Machine-learning estimates, not calculations

{"formula": "TaGe2(10-10) grown on CoPt(001)", "xc": "ML-r²SCAN+rVV10", "separation work [J m-2]": 4.32}
{"formula": "CrO2(100) grown on GaO2H(100)", "xc": "ML-r²SCAN+rVV10", "remark": "this method failed a lab check: work of separation", "separation work [J m-2]": 1.68}
{"formula": "SrPd5(10-10) grown on SrAgP(10-10)", "xc": "ML-r²SCAN+rVV10", "remark": "this method failed a lab check: work of separation", "separation work [J m-2]": 2.52}
{"formula": "C2/m TiO(20-1) on R-3m Bi2Se3(0001)", "xc": "ML-r²SCAN+rVV10", "remark": "this method failed a lab check: work of separation", "separation work [J m-2]": 1.58}
{"formula": "Pd2Si(0001) grown on YOF(0001)", "xc": "ML-r²SCAN+rVV10", "remark": "this method failed a lab check: work of separation", "separation work [J m-2]": 0.52}
{"formula": "IrAs3(110) grown on NaBr(100)", "xc": "ML-r²SCAN+rVV10", "separation work [J m-2]": 0.44}
{"formula": "MgPd(100) grown on KHoS2(10-11)", "xc": "ML-r²SCAN+rVV10", "remark": "this method failed a lab check: work of separation", "separation work [J m-2]": 0.95}
{"formula": "Ti2AlN(0001) grown on HfS2(0001)", "xc": "ML-r²SCAN+rVV10", "remark": "this method failed a lab check: work of separation", "separation work [J m-2]": 2.35}
{"formula": "P63/mmc GaS(0001) on R-3m KTbS2(0001)", "xc": "ML-r²SCAN+rVV10", "separation work [J m-2]": 0.2}
{"formula": "Zr3AlN(001) grown on WSe2(0001)", "xc": "ML-r²SCAN+rVV10", "remark": "this method failed a lab check: work of separation", "separation work [J m-2]": 1.1}
{"formula": "Zn(0001)/Sn-ended Ti2SnC(0001) interface", "xc": "ML-r²SCAN+rVV10", "remark": "this method has passed no lab check, and failed one on pairs that react", "ideal work of separation (W_sep) [J m-2]": 1.13}
{"formula": "Zn(0001) grown on In(101)", "xc": "ML-r²SCAN+rVV10", "separation work [J m-2]": 0.97}